formula; method; remark; Φ_Bn [eV]
ML arsenene/Ir(100); ML-r2SCAN+rVV10 with HSE06 band edges; this method failed a lab check; 0.95